Machine-learning estimates, not calculations

Compound  Space group  Case  Theory  Migration barrier [eV]
SiC  P6$_{3}$mc  In–vacancy pair moving on the Si sublattice, 4H, q = +3  ML-predicted HSE06  5.77
ZrO2  P21/c  Ba migration by the interstitial mechanism, monoclinic, charge +2  ML-estimated HSE06  2.02
TaC  Fm$\bar{3}$m  H–vacancy pair moving on the Ta sublattice, rock-salt  ML-predicted r2SCAN  3.45
Cu$_{2}$O  Pn$\bar{3}$m  Cr diffusing interstitially, cuprite, q = +2  ML-r2SCAN  0.73
SrTiO3  I4/mcm  Al migration by the interstitial mechanism, tetragonal, charge +3  ML-r2SCAN  0.89
CdTe  -  Mn diffusing interstitially, q = 0  ML-predicted r2SCAN  0.44
CaF$_{2}$  Fm$\bar{3}$m  K diffusing interstitially, fluorite-type, q = +1  ML-predicted HSE06  1.94
ZnGaInO$_{4}$  P2/m  Ta diffusing interstitially, ordered crystalline, q = +4  surrogate r2SCAN  1.43
HfO$_{2}$  P2$_{1}$/c  vanadium diffusing interstitially, monoclinic, q = +5  ML-estimated r2SCAN  2.17
AlAs  F-43m  Cl migration by the vacancy mechanism, zinc-blende, on As's site, paired with a vacancy of As, charge -1  ML-estimated HSE06  2.78
Sc$_{2}$O$_{3}$  Ia$\bar{3}$  Br diffusing interstitially, bixbyite, q = +1  ML-estimated r2SCAN  1.68
WSe$_{2}$  P6$_{3}$/mmc  Ta diffusing interstitially, bulk 2H, q = +3  surrogate r2SCAN  1.68
Ta  Im$\bar{3}$m  O–vacancy pair moving on the Ta sublattice, bcc  ML-predicted r2SCAN  1.1
YF$_{3}$  Pnma  N–vacancy pair moving on the F sublattice, orthorhombic, q = -1  ML-r2SCAN  0.91
TiSi$_{2}$  Fddd  Se–vacancy pair moving on the Ti sublattice, C54  estimated r2SCAN  4.31
AlN  -  Pt diffusing interstitially, q = +1  ML-r2SCAN  1.12